Machine-learning estimates, not calculations

Calculations on a defect pair of Ta incorporated on the Mo sublattice and vanadium in an interstitial position in molybdenite (MoS₂) (P6₃/mmc) with ML-estimated HSE06 yield a binding energy (positive if they attract) (Ta_Mo(-1) + vanadium_i(+2) → Ta_Mo–vanadium_i(+1)) of 0.96 eV.

Calculations on copper at the boron position neighboring carbon at the arsenic position in cubic BAs with estimated HSE06 (remark: shallow levels aren't counted) yield a transition level above valence band (+1/0) of 0.04 eV.

With estimated HSE06, we obtain for a defect pair of Lu incorporated on the Zr sublattice and Ti incorporated on the Zr sublattice (Lu_Zr–Ti_Zr) in monoclinic ZrO₂ a binding energy (positive if they attract) (Lu_Zr(-1) + Ti_Zr(-1) → Lu_Zr–Ti_Zr(-2)) of -0.13 eV.

With ML-predicted HSE06, we obtain for interstitial Co next to interstitial F in MgO (Fm-3m) (remark: shallow levels aren't counted) a transition level above valence band (-1/-2) of 6.38 eV.

With ML-predicted HSE06, we obtain for Ge on Be's site next to Se on O's site in wurtzite BeO (P63mc) a binding energy (positive if they attract) (Ge_Be(-2) + Se_O(0) → Ge_Be–Se_O(-2)) of 1.43 eV.

Calculations on a defect pair of Ca incorporated on the Zr sublattice and Mn in an interstitial position (Ca_Zr–Mnᵢ) in monoclinic HfZrO₄ (Pc) (ordered mixed crystal) with ML-HSE06 (remark: shallow levels aren't counted) yield a transition level above valence band (+3/+2) of 1.03 eV.

Calculations on a defect pair of Ca incorporated on the Sn sublattice and F incorporated on the O sublattice (Ca_Sn–F_O) in rutile SnO₂ (P4₂/mnm) with surrogate HSE06 (remark: shallow levels aren't counted) yield a transition level above valence band (0/-1) of 0.91 eV.

With ML-estimated r2SCAN, we obtain for Re migration by the vacancy mechanism in Au (Fm-3m) (fcc, on Au's site, paired with a vacancy of Au) a migration barrier of 1.37 eV.

Calculations on a defect pair of substitutional Na and substitutional Pd (Na_Ge–Pd_Ge) in Ge-I with ML-predicted HSE06 yield a binding energy (positive if they attract) (between neutral defects) of 1.63 eV.

Calculations on a defect pair of Al incorporated on the Si sublattice and Zr incorporated on the Si sublattice (Al_Si–Zr_Si) in β-Si₃N₄ with surrogate HSE06 yield a binding energy (positive if they attract) (Al_Si(-1) + Zr_Si(-1) → Al_Si–Zr_Si(-2)) of -0.58 eV.

With ML-predicted HSE06, we obtain for a defect pair of C in an interstitial position and C in an interstitial position (Cᵢ–Cᵢ) in fluorite CaF₂ (remark: shallow levels aren't counted) a transition level above valence band (+1/0) of 4.63 eV.

Calculations on interstitial C (Cᵢ) diffusion in diamond-cubic Si (-2 charge state) with surrogate r2SCAN yield a migration barrier of 0.62 eV.

With ML-estimated r2SCAN, we obtain for Lu migration by the interstitial mechanism in AlAs (F-43m) (zinc-blende, charge +1) a migration barrier of 1.7 eV.

With ML-predicted HSE06, we obtain for interstitial Mn (Mnᵢ) diffusion in rutile TiO₂ (+2 charge state) a migration barrier of 1.17 eV.

Calculations on a defect pair of S incorporated on the Sb sublattice and a vacant Ga site (S_Sb–Va_Ga) in zincblende GaSb with surrogate HSE06 (remark: shallow levels aren't counted) yield a transition level above valence band (-1/-2) of 0.21 eV.

With ML-estimated HSE06, we obtain for a defect pair of a vacant N site and F in an interstitial position (Va_N–Fᵢ) in wurtzite GaN a binding energy (positive if they attract) (v_N(+1) + F_i(-1) → v_N–F_i(0)) of 1.72 eV.

Calculations on Sc on Si's site next to Zn on Si's site in α-quartz SiO2 (P3221) with ML-estimated HSE06 (remark: shallow levels aren't counted) yield a transition level below conduction band (0/-1) of 5.87 eV.

With estimated HSE06, we obtain for Sc on La's site next to Ta on Al's site in rhombohedral LaAlO3 (R-3c) (remark: shallow levels aren't counted) a transition level above valence band (+1/0) of 4.83 eV.

Calculations on a defect pair of Be incorporated on the Al sublattice and N in an interstitial position (Be_Al–Nᵢ) in α-Al₂O₃ (R3̄c) with estimated HSE06 yield a binding energy (positive if they attract) (Be_Al(-1) + N_i(+2) → Be_Al–N_i(+1)) of 2.17 eV.

With surrogate HSE06, we obtain for W on Hf's site next to interstitial Mn in HfO2 (Pca21) (remark: shallow levels aren't counted) a transition level above valence band (+2/+1) of 3.19 eV.

With ML-estimated HSE06, we obtain for a defect pair of B incorporated on the In sublattice and H in an interstitial position (B_In–Hᵢ) in cubic In₂O₃ a binding energy (positive if they attract) (between neutral defects) of 0.89 eV.

Calculations on S on O's site next to interstitial H in ZrSiO4 (I41/amd) with ML-predicted HSE06 (remark: shallow levels aren't counted) yield a transition level below conduction band (+1/-1) of 1.71 eV.

Calculations on a defect pair of C incorporated on the O sublattice and Ge incorporated on the Y sublattice (C_O–Ge_Y) in cubic Y₂O₃ (Ia3̄) with ML-predicted HSE06 yield a binding energy (positive if they attract) (C_O(-2) + Ge_Y(-1) → C_O–Ge_Y(-3)) of 0.68 eV.

With estimated HSE06, we obtain for a defect pair of Cl incorporated on the N sublattice and Fe incorporated on the Al sublattice (Cl_N–Fe_Al) in wurtzite AlN a binding energy (positive if they attract) (Cl_N(+2) + Fe_Al(0) → Cl_N–Fe_Al(+2)) of 0.23 eV.

With ML-estimated HSE06, we obtain for a defect pair of La incorporated on the Zn sublattice and vanadium in an interstitial position in zincblende ZnTe (remark: shallow levels aren't counted) a transition level above valence band (+1/0) of 1.8 eV.

Calculations on a defect pair of N incorporated on the P sublattice and Re incorporated on the Ga sublattice (N_P–Re_Ga) in zincblende GaP (F4̄3m) with ML-HSE06 yield a binding energy (positive if they attract) (N_P(0) + Re_Ga(+2) → N_P–Re_Ga(+2)) of 0.01 eV.

Calculations on diffusion of Si-site Lu via Si vacancies in C54 TiSi₂ with estimated r2SCAN yield a migration barrier of 1.95 eV.

Calculations on interstitial C (Cᵢ) diffusion in β-Ga₂O₃ (-2 charge state) with surrogate HSE06 yield a migration barrier of 1.65 eV.

Calculations on N migration by the interstitial mechanism in GeO2 (P3121) (α-quartz, charge -3) with ML-r2SCAN yield a migration barrier of 1.44 eV.

Calculations on a defect pair of F incorporated on the C sublattice and Cl in an interstitial position (F_C–Clᵢ) in 4H-SiC with surrogate HSE06 (remark: shallow levels aren't counted) yield a transition level above valence band (0/-1) of 2.97 eV.

Calculations on a defect pair of In incorporated on the Sn sublattice and Sr incorporated on the Sn sublattice (In_Sn–Sr_Sn) in alpha-SnO with ML-estimated HSE06 yield a binding energy (positive if they attract) (In_Sn(-1) + Sr_Sn(0) + h⁺ → In_Sn–Sr_Sn(0)) of 0.09 eV.

Calculations on Ta migration by the interstitial mechanism in GaAs (F-43m) (zinc-blende, charge +5) with ML-HSE06 yield a migration barrier of 2.44 eV.